Surrogate-model predictions

formula & method & remark & result \\
\hline
HfC(100) [Fm$\bar{3}$m]/GeF$_{2}$(011) [P2$_{1}$2$_{1}$2$_{1}$] interface & ML-estimated r2SCAN+rVV10 & this method failed a lab check: work of separation & ideal work of separation (W$_{sep}$) 1.4 J m⁻² \\
ZrMo$_{2}$(100) [Fd$\bar{3}$m]/Zr$_{2}$Si(101) [I4/mcm] interface & ML-estimated r2SCAN+rVV10 & - & ideal work of separation (W$_{sep}$) 4.32 J m⁻² \\
Re(0001) [P6$_{3}$/mmc]/GaP(100) [F$\bar{4}$3m] interface & ML-estimated r2SCAN+rVV10 & this method failed a lab check: work of separation & ideal work of separation (W$_{sep}$) 3.24 J m⁻² \\
Co(111) [Fm$\bar{3}$m]/NiGe(011) [Pnma] interface & ML-estimated r2SCAN+rVV10 & - & ideal work of separation (W$_{sep}$) 2.89 J m⁻² \\
MgCl$_{2}$(0001) [P$\bar{3}$m1]/BeSe(110) [F$\bar{4}$3m] interface & ML-estimated r2SCAN+rVV10 & - & ideal work of separation (W$_{sep}$) 0.16 J m⁻² \\
HfN(100) [Fm$\bar{3}$m]/MgSiN$_{2}$(100) [Pna2$_{1}$] interface & ML-estimated r2SCAN+rVV10 & this method failed a lab check: work of separation & ideal work of separation (W$_{sep}$) 2.17 J m⁻² \\
Ir(001) bonded to Pt-terminated delafossite-type PtCoO$_{2}$(0001) & ML-estimated r2SCAN+rVV10 & this method has passed no lab check, and failed one on pairs that react & separation work 5.92 J m⁻² \\
TiAl(110) [P4/mmm]/In(001) [I4/mmm] interface & ML-estimated r2SCAN+rVV10 & - & ideal work of separation (W$_{sep}$) 1.98 J m⁻² \\
Ir(111) [Fm$\bar{3}$m]/LaAsTe(100) [Pnma] interface & ML-estimated r2SCAN+rVV10 & this method failed a lab check: work of separation & ideal work of separation (W$_{sep}$) 2.11 J m⁻² \\
NiB(010) [Cmcm]/TaGe$_{2}$(0001) [P6$_{2}$22] interface & ML-estimated r2SCAN+rVV10 & - & ideal work of separation (W$_{sep}$) 2.78 J m⁻² \\
MgPd(110) [Pm$\bar{3}$m]/ZrO$_{2}$(100) [P4$_{2}$/nmc] interface & ML-estimated r2SCAN+rVV10 & this method failed a lab check: work of separation & ideal work of separation (W$_{sep}$) 1.29 J m⁻² \\
P212121 BaSiO3(001) on F-43m InAs(110) & ML-estimated r2SCAN+rVV10 & - & ideal work of separation (W$_{sep}$) 0.38 J m⁻² \\
GdAlO$_{3}$(001) [Pnma]/C(100) [Fd$\bar{3}$m] interface & ML-estimated r2SCAN+rVV10 & - & ideal work of separation (W$_{sep}$) 2.55 J m⁻² \\
P63/mmc V2AlC(0001) on Fddd TiSi2(111) & ML-estimated r2SCAN+rVV10 & - & ideal work of separation (W$_{sep}$) 4.03 J m⁻² \\
Y(0001) bonded to Ca-terminated orthorhombic perovskite-type CaTiO$_{3}$(010) & ML-estimated r2SCAN+rVV10 & this method failed a lab check: a work of adhesion's change between two substrates & separation work 1.46 J m⁻² \\
Pnnm FeSe2(001) on Cmc21 Si2N2O(100) & ML-estimated r2SCAN+rVV10 & - & ideal work of separation (W$_{sep}$) 2.15 J m⁻² \\
TiAl(101) bonded to rock salt-type LiF(001) & ML-estimated r2SCAN+rVV10 & this method failed a lab check: a work of adhesion's change between two substrates & separation work 0.36 J m⁻² \\
ErAs(100) [Fm$\bar{3}$m]/ZnSe(110) [F$\bar{4}$3m] interface & ML-estimated r2SCAN+rVV10 & this method failed a lab check: work of separation & ideal work of separation (W$_{sep}$) 0.6 J m⁻² \\
Pm-3m HoRh(111) on Fm-3m ZrN(100) & ML-estimated r2SCAN+rVV10 & - & ideal work of separation (W$_{sep}$) 2.66 J m⁻² \\
LaTaO$_{4}$(001) [P2$_{1}$/c]/Na$_{2}$Se(110) [Fm$\bar{3}$m] interface & ML-estimated r2SCAN+rVV10 & - & ideal work of separation (W$_{sep}$) 0.63 J m⁻² \\
PtTe$_{2}$(0001) [P$\bar{3}$m1]/CuInSe$_{2}$(101) [I$\bar{4}$2d] interface & ML-estimated r2SCAN+rVV10 & this method failed a lab check: work of separation & ideal work of separation (W$_{sep}$) 0.37 J m⁻² \\
ScSi(010) [Cmcm]/PdTe$_{2}$(0001) [P$\bar{3}$m1] interface & ML-estimated r2SCAN+rVV10 & - & ideal work of separation (W$_{sep}$) 1.69 J m⁻² \\
Pt(001) on TiSi2(111) (C54 structure) & ML-estimated r2SCAN+rVV10 & this method has passed no lab check, and failed one on pairs that react & separation work 4.56 J m⁻² \\
I4/mcm Cr5B3(001) on R-3m Sr3V2O8(01-12) & ML-estimated r2SCAN+rVV10 & this method failed a lab check: work of separation & ideal work of separation (W$_{sep}$) 1.59 J m⁻² \\